compound & space group & theory & saturation magnetic polarisation Js [T] \\
\hline
Eu2BeWO6 & Fm-3m & ML-r²SCAN+U & 1.14 \\
YWMnSi2 & I-4m2 & ML-DFT-r2SCAN & 0.35 \\
fluorite PuO2 & - & ML-DFT-r2SCAN & 1.13 \\
AgV2(PO4)2 & I4cm & ML-DFT-r2SCAN & 0.09 \\